Machine-learning estimates, not calculations

1. hexagonal MoN (10-10) grown on tetragonal ZrO2 (001): surrogate r2SCAN+rVV10 (remark: this method failed a lab check: work of separation) work of separation 2.1 J m-2
2. hexagonal Lu (10-10) grown on cubic RbAu (100): surrogate r2SCAN+rVV10 (remark: this method failed a lab check: work of separation) work of separation 1.6 J m-2
3. Fm-3m AcH2(111) on Pm-3m HoTl(110): surrogate r2SCAN+rVV10 work of separation 1.5 J m-2
4. rhombohedral Ti2O3 (0001) grown on trigonal Co2AlSi2 (0001): surrogate r2SCAN+rVV10 work of separation 2.1 J m-2